Estimates from a network trained on simulations for materials that may not exist (not simulated directly):

intermetallic FePdPt4 (space group #12) | ML-r²SCAN | N(E_F) 0.80 per eV per atom
intermetallic NdAuIr (space group #189) | ML-r²SCAN | N(E_F) 0.403 per eV per atom
Pd4La2Ge3P (space group #6) | ML-r²SCAN | N(E_F) 0.500 per eV per atom
FePt12Ag3 (space group P4/mmm) | ML-r²SCAN | N(E_F) 0.81 per eV per atom
Sn6AgGa3 (space group P21/m) | ML-r²SCAN | N(E_F) 0.337 per eV per atom
intermetallic Ba2Sc (space group #62) | ML-r2SCAN+rVV10 | N(E_F) 1.02 per eV per atom
PdGeSe4 (space group Cmc21) | ML-r2SCAN+rVV10 | N(E_F) 0.141 per eV per atom
GaNi2Ge2BiSb4 (space group Cm) | ML-r2SCAN+rVV10 | N(E_F) 0.329 per eV per atom
ruthenium niobium oxide (Ru2NbO6) (space group #12) | ML-r²SCAN | N(E_F) 0.273 per eV per atom
intermetallic Zr2TaRu3 (space group #65) | ML-r²SCAN | N(E_F) 0.571 per eV per atom
intermetallic Ca5Sm2Rh (space group #166) | ML-r²SCAN | N(E_F) 0.89 per eV per atom
nickel platinum oxide (Ni3PtO6) (space group #14) | ML-r2SCAN+U | N(E_F) 0.317 per eV per atom
CoNb4Te8 (space group P63/mmc) | ML-r²SCAN | N(E_F) 0.408 per eV per atom
tantalum niobium indium telluride (TaNb2InTe8) (space group #160) | ML-r2SCAN+rVV10 | N(E_F) 0.422 per eV per atom
cesium tin selenide (CsSn9Se18) (space group #164) | ML-r2SCAN+rVV10 | N(E_F) 0.219 per eV per atom
LiSi12AsPd6Pt15 (space group #139) | ML-r²SCAN | N(E_F) 0.226 per eV per atom
yttrium gallium arsenide (YGaAs) (space group #139) | ML-r2SCAN+rVV10 | N(E_F) 0.332 per eV per atom
Sr51Ca3Cd23 (space group Fm-3m) | ML-r²SCAN | N(E_F) 0.76 per eV per atom
Sc3MnSi3Ge2 (space group P-62m) | ML-r²SCAN | N(E_F) 0.414 per eV per atom
La6O2NS3 (space group #7) | ML-r²SCAN | N(E_F) 0.397 per eV per atom
Ca5Si7Pd5 (space group #64) | ML-r²SCAN | N(E_F) 0.334 per eV per atom
sodium rhenium oxide (NaRe2O6) (space group #123) | ML-r²SCAN | N(E_F) 0.213 per eV per atom
intermetallic SrSc4In5 (space group #123) | ML-r²SCAN | N(E_F) 0.578 per eV per atom
magnesium zinc nickel phosphide (MgZnNi5P4) (space group #69) | ML-r²SCAN | N(E_F) 0.481 per eV per atom